Estimates for ideal, clean interfaces

{"compound": "orthorhombic titanium monosilicide (110) grown on trigonal cadmium metaarsenate (10-10)", "method": "estimated r²SCAN+rVV10", "remark": "this method failed a lab check: work of separation", "work of separation [J/m²]": 3.3}